Machine-learning estimates, not calculations

We ran ML-estimated r2SCAN+rVV10 on a film of ScAs(100) on La2Si2O7(011) (remark: this method failed a lab check: work of separation) and found that its work per unit area to separate the interface into two free surfaces is 0.9 J/m².
When Pm-3m Ba3SnO(111) on P-4m2 Si3Ge(110) [diamond structure (100)] is calculated with ML-estimated r2SCAN+rVV10 (remark: this method failed a lab check: work of separation), the work per unit area to separate the interface into two free surfaces is 1.9 J/m².